ML-r²SCAN+U and HSE06 predicts that AlIn₅Cu₆O₁₂ (P-31m, no. 162) has a low-frequency dielectric constant of 8.3.

ML-r2SCAN meta-GGA gives V₂Ti₃MgSi₂O₁₆ (P-4, no. 81) a low-frequency dielectric constant of 19.1.

ML-r2SCAN meta-GGA gives InZn₂K₉Sb₄As₄ (P422, no. 89) a low-frequency dielectric constant of 11.7.

ML-r²SCAN+U+rVV10 and HSE06 gives MnSiF₆·4H₂O (P2₁/c, no. 14) a low-frequency dielectric constant of 5.16.